Approximate values from a learned model.

We ran ML-r2SCAN+rVV10 shifted to the HSE06 gap on RbNaPdCl6 [P312] and found that its estimated onset–gap separation (E_onset − E_gap) is 0.061 eV. When SrFeB2O5 [#61] is calculated with ML-r2SCAN+U shifted to the HSE06 gap, the estimated onset–gap separation (E_onset − E_gap) is 0.366 eV. When K2SrBr4 [#12] is calculated with ML-r2SCAN+rVV10 shifted to the HSE06 gap, the estimated onset–gap separation (E_onset − E_gap) is 0.093 eV. When Sr2VO4 [Pna21] is calculated with ML-r2SCAN+U shifted to the HSE06 gap, the estimated onset–gap separation (E_onset − E_gap) is 0.076 eV. We ran ML-r2SCAN+U shifted to the HSE06 gap on RbCoFeBr6 [#74] and found that its estimated onset–gap separation (E_onset − E_gap) is 0.104 eV. When Na5TcO6 [#6] is calculated with ML-r2SCAN shifted to the HSE06 gap, the estimated onset–gap separation (E_onset − E_gap) is 0.109 eV. We ran ML-r2SCAN+rVV10 shifted to the HSE06 gap on LuB2In3Se6 [#12] and found that its estimated onset–gap separation (E_onset − E_gap) is 0.609 eV. We ran ML-r2SCAN shifted to the HSE06 gap on KPb2F3 [Cmc21] and found that its estimated onset–gap separation (E_onset − E_gap) is 0.364 eV. We ran ML-r2SCAN shifted to the HSE06 gap on AgAuSiO4 [I-4] and found that its estimated onset–gap separation (E_onset − E_gap) is 0.220 eV. We ran ML-r2SCAN shifted to the HSE06 gap on Al2Se2S [#9] and found that its estimated onset–gap separation (E_onset − E_gap) is 0.442 eV. When Rb2K5O2Br3 [#139] is calculated with ML-r2SCAN shifted to the HSE06 gap, the estimated onset–gap separation (E_onset − E_gap) is 0.156 eV. When NbP2O7 [#4] is calculated with ML-r2SCAN+U shifted to the HSE06 gap, the estimated onset–gap separation (E_onset − E_gap) is 0.068 eV. When CuHgGeO4 [#63] is calculated with ML-r2SCAN shifted to the HSE06 gap, the estimated onset–gap separation (E_onset − E_gap) is 0.330 eV. We ran ML-r2SCAN+U shifted to the HSE06 gap on BaCr2TaO8 [#2] and found that its estimated onset–gap separation (E_onset − E_gap) is 0.082 eV. We ran ML-r2SCAN shifted to the HSE06 gap on Sr3GaP3 [#64] and found that its estimated onset–gap separation (E_onset − E_gap) is 0.373 eV. When Ba4Zn3CdAs4H4 [#156] is calculated with ML-r2SCAN shifted to the HSE06 gap, the estimated onset–gap separation (E_onset − E_gap) is 0.195 eV. We ran ML-r2SCAN shifted to the HSE06 gap on Be2Ga2S5 [Cm] and found that its estimated onset–gap separation (E_onset − E_gap) is 0.398 eV. When Ag3NdF6 [#146] is calculated with ML-r2SCAN+rVV10 shifted to the HSE06 gap (remark: 4f levels left out), the estimated onset–gap separation (E_onset − E_gap) is 0.667 eV. When YH2Br [R-3m] is calculated with ML-r2SCAN+rVV10 shifted to the HSE06 gap, the estimated onset–gap separation (E_onset − E_gap) is 0.382 eV. When Al2GeCl8 [#12] is calculated with ML-r2SCAN+rVV10 shifted to the HSE06 gap, the estimated onset–gap separation (E_onset − E_gap) is 0.121 eV. We ran ML-r2SCAN shifted to the HSE06 gap on MgV2Co3Sb3 [#9] and found that its estimated onset–gap separation (E_onset − E_gap) is 0.215 eV. When AuAlTe2 [#84] is calculated with ML-r2SCAN shifted to the HSE06 gap with spin–orbit coupling, the estimated onset–gap separation (E_onset − E_gap) is 0.492 eV. When Ba3Bi3IBr2O6 [P2] is calculated with ML-r2SCAN shifted to the HSE06 gap, the estimated onset–gap separation (E_onset − E_gap) is 0.341 eV. When AgMnGeH5 [#15] is calculated with ML-r2SCAN+U shifted to the HSE06 gap, the estimated onset–gap separation (E_onset − E_gap) is 0.302 eV.